Estimates, from a fitted model

# ML-estimated volume per atom [Å³ per atom]
CeAgSn = 25.7
Sr2Nd2CoW2O12 = 12.76
Li2CdF4 = 11.49
B2Ni2N3O3 = 10.89
V2FeH7NCl2O2 = 11.13
FeSb2O3.4S0.6 = 16.66
Sn2SbS1.92Se0.08I3 = 32.9
Rb2Mn2Be3F12 [P213, #198] = 13.90
BaCaLaSbO6 = 14.77
Tl3Fe2Te4 = 28.9
FeH6C2Se2NO8 = 10.88
Mn3SiC = 10.89
Hg3As5O15 = 11.56
Ba2GeSe0.6Te3.4 [P21/m, #11] = 35.9
Li2CoP4H12C2Se14 [P-1, #2] = 18.04
Pb2BrOF = 22.0
Ce9Sb16I3 = 30.2
Ba3Ga2Si3O12 = 14.20
Sc7Si14Ir20 = 14.62
SrSiPtO5 [C2/c, #15] = 12.77
La2Ni2O5 = 12.35
Na2H2PbBr4C8O6 [C2/c, #15] = 16.81
LaSiSbO6 = 12.88
Dy3BO = 18.79
Nb4Se12I = 24.8
RbPS6 = 25.8
Tb3GaNiSe7 = 23.0
Na3Al3MoO9 = 14.09
ZrCo0.5Cu0.5F6 = 14.23
KHgPt3N3O3 = 16.29
Ho0.15C6.85H5NO5Sr = 10.72
InMo4Se8 = 20.9